Properties predicted by machine learning for materials that may not exist (not calculations):

Ca2Dy3TaCu2P4O21 [P21/c], neutral P vacancy, P-rich by ML-r²SCAN -> formation enthalpy 11.72 eV
ordered MgW₀.₅Mo₂.₅S₄ [P1], neutral tungsten-site vacancy (V(W)), under tungsten-rich conditions by ML-r²SCAN -> formation enthalpy 1.26 eV
As6 K8 Na4 Pd3 S24 [P-1], neutral potassium-site vacancy (V(K)), under potassium-rich conditions by ML-r2SCAN+rVV10 -> formation enthalpy 4.02 eV
Cu3 Mn1 O4 [Cc], neutral oxygen-site vacancy (V(O)), under oxygen-rich conditions by ML-r2SCAN+U -> formation enthalpy 2.59 eV
Co15 P49 [R-3], neutral cobalt-site vacancy (V(Co)), under cobalt-rich conditions by ML-r²SCAN -> formation enthalpy 3.31 eV
CrGa2Ge [Cmcm], neutral Cr vacancy, Cr-rich by ML-r²SCAN -> formation enthalpy 0.69 eV
Ca8 K12 Pt5 Sn45 [I4mm], neutral tin-site vacancy (V(Sn)), under tin-rich conditions by ML-r2SCAN+rVV10 -> formation enthalpy 0.12 eV
AgTaGeO5 [C2/c], neutral O vacancy, O-rich by ML-HSE -> formation enthalpy 3.40 eV